La2ZrRh9 (R-3m)
functional: ML-r²SCAN
largest principal plasma frequency: 3.63 eV

La6Hf2Zr10Zn5Bi2 (I4/m)
functional: ML-r²SCAN
spectral extent of optical hyperbolicity: 0.000 eV

TaRuZn (Pnma)
functional: ML-r²SCAN
interband imaginary permittivity ε″ at 0.75 eV: 27.5

Zn3Ag3P3S8O4 (I-4)
functional: ML-HSE06
sub-gap reflectivity R: 0.121

BaCu(CO3)Cl2 (Pbcm), T = 300 K
functional: ML-r²SCAN
percentage of the inverse lifetime of heat-carrying phonons due to four-phonon collisions: 15.3

Tl2SbPd2SO8 (Pm)
functional: ML-r²SCAN
interband imaginary permittivity ε″ at 2 eV: 2.08

LiBaAs (P-6m2), C substitutional on As, at the allowed chemical potentials that minimize its formation energy
functional: ML-r²SCAN+rVV10 with HSE06 band edges
remark: further charges may be stable
E_form at the VBM (q = 0): 2.86 eV

KTl2BiCl6 (R3)
functional: ML-r²SCAN+rVV10
density-of-states mass of conduction electrons: 2.38 m_e